## hexagonal Nb2CSb (P63/mmc), neutral Sb monovacancy (VSb), Sb-rich
ML-r²SCAN results
E_f: 1.2 eV

## Li4VNb3O12 (P3m1), neutral Nb vacancy, Nb-rich
ML-r²SCAN results
E_f: 13.5 eV

## tetragonal AgCd2AlSe4 (I-42m), neutral Ag monovacancy (VAg), Ag-rich
ML-r2SCAN+rVV10 results
E_f: 1.0 eV

## rhombohedral MgSn(LaO3)2 (R-3), neutral La monovacancy (VLa), La-rich
ML-r²SCAN results
E_f: 13.3 eV

## monoclinic BiNi2Te3 (C2/m), neutral Ni monovacancy (VNi), Ni-rich
ML-r2SCAN+rVV10 results
E_f: 0.5 eV

## rhombohedral GdReB3Pd (R3m), neutral B monovacancy (VB), B-rich
ML-r²SCAN results
E_f: 1.4 eV

## tetragonal RaCa2LaPt (P4/mmm), neutral Ca monovacancy (VCa), Ca-rich
ML-r²SCAN results
E_f: 1.4 eV

## tetragonal ZnAl2SnN4 (P-42m), neutral N monovacancy (VN), N-rich
ML-r²SCAN results
E_f: 2.9 eV

## orthorhombic CrZn3N4 (Pmn21), neutral N monovacancy (VN), N-rich
ML-r²SCAN results
E_f: 2.0 eV

## tetragonal Mg3Se2O (I-4m2), neutral Mg monovacancy (VMg), Mg-rich
ML-r2SCAN+rVV10 results
E_f: 5.8 eV

## GaSbTe3 (P2/m), neutral Sb vacancy, Sb-rich
ML-r2SCAN+rVV10 results
E_f: 1.1 eV

## tetragonal Sr13Nd3Ga8Ta8O48 (I-4), neutral O monovacancy (VO), O-rich
ML-r²SCAN results
E_f: 5.1 eV

## monoclinic La4Na6MnS10 (C2), neutral Na monovacancy (VNa), Na-rich
ML-r²SCAN results
E_f: 2.8 eV

## orthorhombic GaHf6N4 (Cmcm), neutral Hf monovacancy (VHf), Hf-rich
ML-r²SCAN results
E_f: 2.3 eV

## rhombohedral InBO3 (R-3c), neutral O monovacancy (VO), O-rich
ML-r2SCANh results
E_f: 6.0 eV

## tetragonal Pd3In (I4/mmm), neutral Pd monovacancy (VPd), Pd-rich
ML-r²SCAN results
E_f: 1.2 eV

## rhombohedral Be5CN2 (R-3m), neutral N monovacancy (VN), N-rich
ML-GGA-PBEsol results
E_f: 5.4 eV

## rhombohedral Hf7Ni6 (R-3m), neutral Ni monovacancy (VNi), Ni-rich
ML-r²SCAN results
E_f: 2.3 eV

## monoclinic Dy2ScFeO6 (P21/c), neutral O monovacancy (VO), O-rich
ML-r²SCAN results
E_f: 5.4 eV

## orthorhombic Cu2MgSiSe3S (Pmn21), neutral S monovacancy (VS), S-rich
ML-r2SCAN+rVV10 results
E_f: 3.2 eV

## Co2GeO4 (Pnma), neutral Co vacancy, Co-rich
ML-r2SCAN+U results
E_f: 3.4 eV

## orthorhombic Ga2GeO5 (Cmcm), neutral Ga monovacancy (VGa), Ga-rich
ML-r²SCAN results
E_f: 8.7 eV

## tetragonal ErPt2Ge2 (P4/nmm), neutral Ge monovacancy (VGe), Ge-rich
ML-r²SCAN results
E_f: 0.8 eV

## orthorhombic KZnNpSe3 (Cmcm), neutral Np monovacancy (VNp), Np-rich
ML-r2SCAN+rVV10 results
E_f: 3.8 eV

## rhombohedral Ba3Pa2O9 (R-3m), neutral O monovacancy (VO), O-rich
ML-r²SCAN results
E_f: -0.1 eV

## monoclinic Sc6Cu2Ni2As3Se11 (P21/m), neutral As monovacancy (VAs), As-rich
ML-r²SCAN results
E_f: 0.5 eV

## monoclinic Ba42La14Mg13TlAg (C2/m), neutral Ba monovacancy (VBa), Ba-rich
ML-r²SCAN results
E_f: 0.6 eV

## trigonal MgAl2B2 (P-3m1), neutral B monovacancy (VB), B-rich
ML-r²SCAN results
E_f: 1.6 eV

## hexagonal ordered Na0.75Li0.25Mg7 (P-6m2), neutral Mg monovacancy (VMg), Mg-rich
ML-r²SCAN results
E_f: 0.5 eV

## tetragonal SrZnSi (P4/nmm), neutral Sr monovacancy (VSr), Sr-rich
ML-r²SCAN results
E_f: 2.7 eV

## orthorhombic Cu2ZnSiTe4 (Pmn21), neutral Te monovacancy (VTe), Te-rich
ML-r²SCAN results
E_f: 2.4 eV

## orthorhombic Nd3TaO7 (C2221), neutral O monovacancy (VO), O-rich
ML-r²SCAN results
E_f: 6.3 eV